Surrogate-model predictions

surrogate hybrid DFT (HSE06) run on m-hafnia, pair made of interstitial Cr and Hf-site Sc (Cr_{i}–Sc_{Hf}) (remark: shallow levels aren't counted) finished: (3+/2+) triple donor level above the valence band = 1.38 eV